Estimates, from a fitted model

For each compound: ML-estimated polycrystalline Young's modulus [GPa]; ML-estimated thermal conductivity k [W/(m K)]; ML-estimated thermal expansion coefficient α [10⁻⁶ K⁻¹]; ML-estimated shear modulus [GPa]
TiZr4C0.94La0.06N4 is 395 29.4 7.9 162
Ni₂Sn is 138 29.7 15 49.5
tetragonal BaCuCl₄ (space group No. 140) is 27.6 0.99 20 10.2
Mn1.55Nb0.6Ir5B2 is 287 6.8 9 114
BiPt₅ is 127 12.6 10 45.5
Cs₃Tm₂Si₄ is 40.0 1.89 20 15.8
Ho2MgSi2 is 153 17.1 11 65
TlFeS₃ is 40.0 1.74 15 15.5